Values estimated by a neural network (not simulated directly)

When Zn4Y6O12Te (space group I-43m) is calculated with ML-r2SCAN meta-GGA, the orientation-averaged linear expansion coefficient α(300 K) is 7.1 ×10⁻⁶ K⁻¹.
We ran ML-r2SCAN+rVV10 on CsRb3Th4Sn4P12 (space group P-1) and found that its orientation-averaged linear expansion coefficient α(300 K) is 12.0 ×10⁻⁶ K⁻¹.